Machine-learning estimates, not calculations

HfZrO4 in Pc, Re on Hf's site next to interstitial H, an ordered alloy | ML-estimated HSE06 (remark: shallow levels aren't counted) | ε(-4/-5) − E_V: 5.53 eV
zinc-blende InP in F-43m, first-neighbour pair formed by a single Ga atom replacing P and substitutional Sr on the In site | surrogate HSE06 (remark: shallow levels aren't counted) | (+1/0) level measured from the valence band maximum: 0.41 eV
α-Al2O3, Ti substituting for Al as a nearest neighbour of a single Li atom replacing Al | surrogate HSE06 (remark: shallow levels aren't counted) | thermodynamic charge transition level (-1/-2) from the valence band: 5.17 eV
4H-SiC, Mg_Si-Si_i complex | surrogate HSE06 (remark: shallow levels aren't counted) | +2/0 thermodynamic level (from VBM): 0.66 eV
monoclinic HfO2, first-neighbour pair formed by the Cu interstitial and the V_Hf defect | ML-predicted HSE06 (remark: shallow levels aren't counted) | +2/+1 charge-state transition energy above the VBM: 0.94 eV
monoclinic ZrO2 in P21/c, Be on Zr's site next to interstitial Cl | ML-HSE06 (remark: shallow levels aren't counted) | transition level above valence band (+2/+1): 0.49 eV
wurtzite GaN, C at an interstitial site with a single Na interstitial as its nearest neighbour | ML-HSE06 (remark: shallow levels aren't counted) | +1/0 ionization level above the VBM: 2.35 eV
diamond cubic Si, Se_Si-Li_i complex | estimated HSE06 (remark: shallow levels aren't counted) | E(+2/+1) − E_VBM: 0.18 eV